Machine-learning estimates, not calculations

With estimated r2SCAN+rVV10, we obtain for Fm-3m Co2MnSi(110) on R-3c LaAlO3(10-14) (remark: this method failed a lab check: work of separation) a work of interfacial separation of 1.32 J/m2.
With estimated r2SCAN+rVV10, we obtain for the R-3m MgB9N(0001)/P-3m1 SrMg2Sb2(0001) interface a work of interfacial separation of 0.94 J/m2.
With estimated r2SCAN+rVV10, we obtain for the Fddd TiGe2(111)/Pm-3m YAg(100) interface a work of interfacial separation of 2.96 J/m2.
Calculations on the I41/amd Mo2N(001)/R-3m HgIn(01-12) interface with estimated r2SCAN+rVV10 yield a work of interfacial separation of 1.95 J/m2.
Calculations on the Fm-3m MgS(100)/Pnma Sr3GeO(010) interface with estimated r2SCAN+rVV10 yield a work of interfacial separation of 0.91 J/m2.
Calculations on Pnnm Pd2B(010) on P21/m V2O5(001) with estimated r2SCAN+rVV10 (remark: this method failed a lab check: work of separation) yield a work of interfacial separation of 1.29 J/m2.
With estimated r2SCAN+rVV10, we obtain for the Pnma Pt2Ge3(100)/R-3m KBiS2(11-20) interface (remark: this method failed a lab check: work of separation) a work of interfacial separation of 1.16 J/m2.
With estimated r2SCAN+rVV10, we obtain for Pnma CaZrO3(100) on C2/m Y2Si2O7(110) a work of interfacial separation of 1.43 J/m2.
Calculations on the P63/mmc CuS(0001)/P-3m1 MgAl2C2(0001) interface with estimated r2SCAN+rVV10 (remark: this method failed a lab check: work of separation) yield a work of interfacial separation of 1.35 J/m2.
With estimated r2SCAN+rVV10, we obtain for the Fm-3m YB12(111)/Pm-3m TmTl(111) interface a work of interfacial separation of 3.31 J/m2.
Calculations on the Fd-3m PrPt2(110)/P63/mmc AlTi4N3(0001) interface with estimated r2SCAN+rVV10 yield a work of interfacial separation of 4.2 J/m2.
Calculations on Fm-3m Cu(111) on R-3m CaCN2(01-12) with estimated r2SCAN+rVV10 (remark: this method failed a lab check: work of separation) yield a work of interfacial separation of 0.78 J/m2.
With estimated r2SCAN+rVV10, we obtain for the Pm-3m ScPt3(100)/P4/nmm SrTiN2(001) interface (remark: this method failed a lab check: work of separation) a work of interfacial separation of 2.13 J/m2.
With estimated r2SCAN+rVV10, we obtain for the P6/mmm LaCu2(10-11)/Fm-3m Cu(111) interface a work of interfacial separation of 2.62 J/m2.
With estimated r2SCAN+rVV10, we obtain for the Fm-3m Cu(100)/I-42d AgAlTe2(110) interface (remark: this method failed a lab check: work of separation) a work of interfacial separation of 1.42 J/m2.
Calculations on the Pd(111)/fluorite-structured CoSi2(110) interface with estimated r2SCAN+rVV10 (remark: this method has passed no lab check, and failed one on pairs that react) yield a work of separation (WoS) of 4.24 J/m2.
Calculations on the Cmcm Y3Ge4(001)/P-3m1 CaZn2P2(0001) interface with estimated r2SCAN+rVV10 (remark: this method failed a lab check: work of separation) yield a work of interfacial separation of 1.36 J/m2.
Calculations on the P2/c InNbO4(110)/P3221 SiO2(10-10) interface with estimated r2SCAN+rVV10 yield a work of interfacial separation of 1.83 J/m2.
With estimated r2SCAN+rVV10, we obtain for the Pm-3m Rb3AuO(110)/Fm-3m Rb2PtCl6(110) interface a work of interfacial separation of 0.46 J/m2.
Calculations on the Im-3m Mo(110)/I-4 Ti3Ge(110) interface with estimated r2SCAN+rVV10 yield a work of interfacial separation of 4.18 J/m2.
With estimated r2SCAN+rVV10, we obtain for the F-43m CuBr(111)A/R-3c Al2O3(0001) interface a work of interfacial separation of 0.77 J/m2.
With estimated r2SCAN+rVV10, we obtain for the Pm-3m ThTe(111)/R-3m MgB9N(0001) interface (remark: this method failed a lab check: work of separation) a work of interfacial separation of 3.14 J/m2.
With estimated r2SCAN+rVV10, we obtain for the P41212 SiO2(100)/P2/c LuTaO4(010) interface a work of interfacial separation of 1.85 J/m2.
With estimated r2SCAN+rVV10, we obtain for the Fm-3m CaSe(100)/C2/m Zn2V2O7(110) interface a work of interfacial separation of 0.72 J/m2.